Surrogate-model predictions for possibly hypothetical materials (not first-principles results).

[ML-RPBE] Cr5Sn(001) in Cmmm: adsorption energy of OH by RPBE = -0.99 eV
[ML-r2SCAN] magnesium formate dihydrate(110) in C2: adsorption energy of H by r2SCAN = 1.17 eV
[ML-RPBE] LiPt2Sb in Fm-3m, (110) surface: adsorption energy of H by RPBE = -0.27 eV
[an ML model of the study of adsorption in HSE06+D4 (starting from r2SCAN's structures)] BaCaMgP2 in P3m1, (0001) surface: adsorption energy of CO by HSE06+D4 = -0.70 eV
[ML-RPBE] ThZr2 in P6/mmm, (10-11) surface: adsorption energy of H by RPBE = -0.84 eV
[ML-r2SCAN] SnTe2 in P-3m1, (0001) surface: adsorption energy of O by r2SCAN = 1.83 eV
[ML-RPBE] Y6TmNb9Te12S8(0001) in R3: adsorption energy of N by RPBE = -0.08 eV
[an ML model of the study of adsorption in HSE06 (starting from r2SCAN's structures)] V6W8S21(111) in F-43m: adsorption energy of N by HSE06 = -0.51 eV
[ML-RPBE] Nb2Ni2N3 in C2/m, (31-1) surface: adsorption energy of N by RPBE = 0.10 eV
[an ML model of the study of adsorption in HSE06+D4 (starting from r2SCAN's structures)] Sc5Co3Te2Ir5Rh2 in R3m, (10-14) surface: adsorption energy of OH by HSE06+D4 = -1.68 eV
[an ML model of the study of adsorption in HSE06+D4 (starting from r2SCAN's structures)] Ca2Sn2As3P(10-1) in C2: adsorption energy of H by HSE06+D4 = -0.23 eV
[ML-r2SCAN] Ti7P2S2(031) in Imm2: adsorption energy of CO by r2SCAN = -3.45 eV
[ML-RPBE] Sm2Ni12Ge7(10-10) in P-6: adsorption energy of S by RPBE = -2.00 eV
[ML-RPBE] La2CdTl(110) in Fm-3m: adsorption energy of H by RPBE = -0.58 eV
[ML-BEEF-vdW, on RPBE's structures] Lu2PIr2W(130) in Cmcm: adsorption energy of O by BEEF-vdW = -2.11 eV
[an ML model of the study of adsorption in HSE06+D4 (starting from r2SCAN+rVV10's structures)] FeCoB(111) in Fmmm: adsorption energy of S by HSE06+D4 = -2.22 eV
[ML-r2SCAN] ruthenium(IV) sulfide(001) in Pnnm: adsorption energy of H by r2SCAN = -0.26 eV
[an ML model of the study of adsorption in HSE06+D4 (starting from r2SCAN's structures)] scandium sesquioxide(11-1) in Cm: adsorption energy of CO by HSE06+D4 = -0.55 eV
[ML-RPBE] LaRu2Sn2 in I4/mmm, (110) surface: adsorption energy of H by RPBE = -0.61 eV
[an ML model of the study of adsorption in HSE06 (starting from r2SCAN's structures)] Mn6InBi11(101) in Cm: adsorption energy of H by HSE06 = 0.24 eV
[ML-r2SCAN] ZrHf3C4(01-18) in R-3m: adsorption energy of H by r2SCAN = -0.68 eV
[an ML model of the study of adsorption in HSE06+D4 (starting from r2SCAN's structures)] perovskite dysprosium orthogallate(121): adsorption energy of H by HSE06+D4 = 0.03 eV
[ML-r2SCAN] ZrW2B4(012) in Immm: adsorption energy of H by r2SCAN = -0.70 eV
[ML-RPBE] Ti5AuZn6 in Immm, (100) surface: adsorption energy of CO by RPBE = -2.08 eV